compound, space group, method, bulk modulus [GPa]
Cs2NaAs5O9, P31m, ML-r2SCAN, 20.0
Tc8Cu3Co3Ba2O24, No. 2, ML-r²SCAN+U, 165
Ge2BaF3, No. 216, ML-r²SCAN+U+rVV10, 40.2
BeLuRbSe3, No. 166, ML-r²SCAN+rVV10, 37.7
BiBa2RbO, No. 123, ML-r2SCAN, 34.1
RhIrBa6Se10, No. 127, ML-r2SCAN, 43.5
C5H6IN3O2, No. 19, ML-r²SCAN+rVV10, 13.1
Pt4Zr3, No. 148, ML-r2SCAN, 181